Machine-learning estimates, not calculations

* CdCl<sub>2</sub>(0001) [R-3m] deposited on MgGeAs<sub>2</sub>(110) [I-42d]: ML-r2SCAN+rVV10 separation work 0.2 J/m^2
* Fm-3m VH2(111) on P63/mmc Ti2GaN(0001): ML-r2SCAN+rVV10 separation work 4.6 J/m^2
* CoPt(101) [P4/mmm] deposited on VB(010) [Cmcm]: ML-r2SCAN+rVV10 separation work 4.8 J/m^2
* Bi(0001) [R-3m] deposited on ZrSe<sub>2</sub>(0001) [P-3m1]: ML-r2SCAN+rVV10 (remark: this method failed a lab check: work of separation) separation work 0.4 J/m^2
* Ag<sub>2</sub>O(110) [Pn-3m] deposited on LiC(101) [Immm]: ML-r2SCAN+rVV10 separation work 1.3 J/m^2
* SnO(001) [P4/nmm] deposited on NaH(100) [Fm-3m]: ML-r2SCAN+rVV10 separation work 0.2 J/m^2
* C2/m TiO(20-1) on P63/mmc MoSe2(0001): ML-r2SCAN+rVV10 (remark: this method failed a lab check: work of separation) separation work 1 J/m^2
* Nb(110) [Im-3m] deposited on ScAs(100) [Fm-3m]: ML-r2SCAN+rVV10 separation work 2.9 J/m^2
* Cu(100) [Fm-3m] deposited on Zr<sub>3</sub>O(0001) [R-3c]: ML-r2SCAN+rVV10 separation work 3.8 J/m^2
* P63/mmc Co(10-10) on P4/mbm Hf3Ge2(110): ML-r2SCAN+rVV10 separation work 4.1 J/m^2
* P-6m2 MoP(10-11) on Fm-3m RbCl(100): ML-r2SCAN+rVV10 (remark: this method failed a lab check: work of separation) separation work 0.5 J/m^2
* Fm-3m Co2FeAl(100) on Fm-3m TaN(100): ML-r2SCAN+rVV10 separation work 3 J/m^2
* P-3m1 Ta2C(01-11) on P63/mcm Ti5Si3(10-11): ML-r2SCAN+rVV10 separation work 3.8 J/m^2
* F-43m AlAs(110) on R-3 CaSnO3(10-14): ML-r2SCAN+rVV10 separation work 1.9 J/m^2
* CoSn(10-10) [P6/mmm] deposited on Sc<sub>2</sub>C(0001) [P-3m1]: ML-r2SCAN+rVV10 separation work 2.9 J/m^2
* TiAl(101) [P4/mmm] deposited on Os(0001) [P6<sub>3</sub>/mmc]: ML-r2SCAN+rVV10 separation work 5.7 J/m^2